Values estimated by a neural network:

ML-r2SCAN+rVV10 gives the Co-terminated FeSi-structured CoSi (111)/Re (0001) interface (remark: this method failed a lab check) a work of separation of 4.3 J/m².

ML-r2SCAN+rVV10 gives the X2 oxyorthosilicate-structured Y2SiO5 (−111)/Ba (110) interface (remark: this method failed a lab check) a work of separation of 1.0 J/m².